These calculated values have been blurred a little, so none is exact

CuAu-I ordered InGaAs₂, Be-Si pair (Be_Ga–Si_Ga), ordered alloy by approximate HSE06 hybrid DFT (remark: Be_Ga–Si_Ga(0) can rearrange into a lower defect) => Eb (neutral pair from neutral constituents, energy cost of separating the pair) 0.79 eV
rutile TiO2 [P42/mnm], vacancy of Ti next to interstitial H by approximate HSE06 hybrid DFT (remark: sensitive to the host's soft mode) => Eb ((V_Ti-Hᵢ)⁻³ formed from V_Ti⁻⁴ + Hᵢ⁺¹, energy cost of separating the pair) 0.69 eV
rock-salt MgO, vacancy-H pair (V_O–Hᵢ) by approximate HSE06 hybrid DFT => Eb (EF at the VBM, energy cost of separating the pair) -0.53 eV
wurtzite BeO [P6₃mc], vacancy-H pair (V_O–Hᵢ) by approximate HSE06 hybrid DFT (remark: some electrons of v_O(-4) may be the host's own; v_O(-4) has rearranged away from the named sites; v_O(-4) may not be converged; the host may rearrange around v_O(-4)) => Eb (EF at the CBM, energy cost of separating the pair) -0.89 eV